In$_{2}$Al$_{3}$N$_{5}$ in C2, No. 5, V$_{N}^{0}$, N-rich | ML-r2SCAN meta-GGA | defect formation energy: 2.9 eV
HfPdAs in P$\bar{6}$2m, No. 189, (10$\bar{1}$1) face | ML-r2SCAN meta-GGA | surface formation energy: 1.2 J/m²